- Y₂MnPt₂CuRu₂ (space group R3m): ML-r²SCAN single-crystal elastic constant C44 42.0 GPa
- Ni5Ir10Au3 (space group P-3m1): ML-r²SCAN reflectance at 450 nm 68.5 %
- Ti₂V₁₂Fe₅Ni₄ (space group P3m1): ML-r²SCAN logarithmic volume derivative of the magnetic moment 3.20
- Au6GaY2 (space group Fm-3m): ML-r²SCAN reflectance at 650 nm 71.0 %
- PdSb₂ (space group Pnma): ML-r²SCAN minimum plasma frequency 3.33 eV
- Gd₂₁Ge₇Mo₃N₉ (space group R-3m): ML-r2SCAN+rVV10 cohesive energy (E_coh) 5.60 eV/atom
- Zr₂LaO (space group C2/c), (24-1) facet: ML-r²SCAN mean tensile surface stress (τ11 + τ22)/2 1.28 N/m
- BiVO₃ (space group C2/c): ML-r²SCAN μ0M 0.169 T